Estimates for ideal, clean interfaces

compound, functional, remark, work of separation W_sep [J m⁻²]
Pm-3m HoHg(110)/Pa-3 MgSe2(110), ML-r2SCAN+rVV10, this method failed a lab check: work of separation, 2.53
Fm-3m ThN(100) on Fd-3m LaRh2(100), ML-r2SCAN+rVV10, -, 2.78